Predictions of a model fitted to DFT for materials that may not exist (not first-principles results)

Cd2Ba2Ge2Se3O5 (100) surface in Pmmn by ML-r²SCAN+rVV10 → ionization potential 5.24 eV
Mg2Sb2O7 in Imma by ML-r2SCAN (remark: without LO-TO splitting) → top zone-centre optical mode 858 cm-1